# Surrogate-model predictions (not simulated directly)

ML-DFT-r2SCAN predicts that WIr on an InAlAs2 (001) substrate has an areal energy density of the interface of 1.26 J/m2. ML-DFT-r2SCAN predicts that YCu2 on Ge(111) has an areal energy density of the interface of -0.75 J/m2. ML-DFT-r2SCAN gives Nb on a Ga2AsP (110) substrate an areal energy density of the interface of -0.02 J/m2. ML-DFT-r2SCAN predicts that VN on a ZnO (0001) substrate has an areal energy density of the interface of -0.84 J/m2. ML-DFT-r2SCAN gives Y3Ge5 on Ga2AsSb(110) an areal energy density of the interface of -0.04 J/m2. ML-DFT-r2SCAN predicts that PdSb on 4H-SiC(000-1) has an areal energy density of the interface of 1.39 J/m2. ML-DFT-r2SCAN gives La4Rh3 on Si(110) an areal energy density of the interface of -0.29 J/m2. ML-DFT-r2SCAN predicts that WB2 on AlSb(110) has an areal energy density of the interface of 1.54 J/m2. ML-DFT-r2SCAN predicts that Pt3Pb on a β-Ga2O3 (001) substrate has an areal energy density of the interface of 1.29 J/m2. ML-DFT-r2SCAN gives MoNi4 on an AlAs (001) substrate an areal energy density of the interface of 0.89 J/m2. ML-DFT-r2SCAN gives PtSn on a Si (111) substrate, with segregated Ca an areal energy density of the interface of -0.02 J/m2. ML-DFT-r2SCAN predicts that Y2Au on an α-Ga2O3 (0001) substrate has an areal energy density of the interface of -5.88 J/m2. ML-DFT-r2SCAN gives NbIr3 on H-terminated diamond(110) an areal energy density of the interface of 1.92 J/m2. ML-DFT-r2SCAN gives CaAu5 on GaN(000-1) an areal energy density of the interface of 0.75 J/m2. ML-DFT-r2SCAN gives La3In on InP(001) an areal energy density of the interface of -2.36 J/m2. ML-DFT-r2SCAN gives CaAg on α-Ga2O3(0001) an areal energy density of the interface of -3.53 J/m2.